ML-r2SCAN+rVV10 predicts that a (021) slab of AuKSe (Cmcm) (from the bulk band edges) has an ionization energy of 4.42 eV.
ML-r2SCAN+rVV10 gives S5Sc3Tl (C2/m) (remark: without LO-TO splitting) a maximum zone-center phonon frequency (no LO-TO splitting) of 383 cm-1.
ML-HSE06 with spin–orbit coupling predicts that In0.25Ga0.75N/Al0.0625Ga0.9375N on GaN(0001) (remark: this method failed a lab check) has a conduction band offset (Al0.0625Ga0.9375N relative to In0.25Ga0.75N) of 0.74 eV.
ML-r2SCAN predicts that Au4Ca5Y4 (I4/m) has a ħω_p of 2.05 eV.
ML-r2SCAN+D4 predicts that C3SSe3Y8 (R-3m) has an estimated energy band gap of 0.00 eV.
ML-r2SCAN predicts that largely disordered MnW in contact with Al2O3, with 7 O/nm² at the interface (remark: a learned potential made the glass; this method failed a lab check) has an effective work function (EWF) of 4.94 eV.
ML-r2SCAN gives Au3In2Sr (Immm) an estimated energy band gap of 0.00 eV.
ML-HSE06 predicts that Bi3GaTe6 (P2_1/c) has an estimated energy band gap of 0.80 eV.
ML-r2SCAN+rVV10 with HSE06 band edges gives single-layer HfSe2 on a PtTe electrode (remark: this method failed a lab check) a Schottky barrier Φ_n of 0.26 eV.
ML-r2SCAN+rVV10 gives a bilayer of SrHI (remark: this method failed a lab check) a work of separation W_sep of 0.251 J m⁻².
ML-r2SCAN gives AlTl3B2Se9 (P-6m2) a shear modulus of 8.9 GPa.
ML-r2SCAN+rVV10 with HSE06 band edges predicts that the tetragonal CuGaSe2(110)/trigonal SiO2(10-11) interface, fit 2 has a valence band offset (CuGaSe2 relative to SiO2) of 3.54 eV.
ML-r2SCAN predicts that the (001) surface of CuPt (P4/nmm) has an adsorption energy of H2O calculated with the r²SCAN functional of -0.31 eV.
ML-r2SCAN, quasi-harmonic to first order predicts that BeSiO3 (Ibam) has a r²SCAN orientation-averaged coefficient of linear thermal expansion at 300 K of 3.3 ×10⁻⁶ K⁻¹.
ML-r2SCAN predicts that MgIn2S4 (I-4) (remark: without LO-TO splitting) has a maximum zone-center phonon frequency (no LO-TO splitting) of 353 cm-1.
ML-r2SCAN gives BIn2ORh6 (Fm-3m) a bulk modulus B of 217 GPa.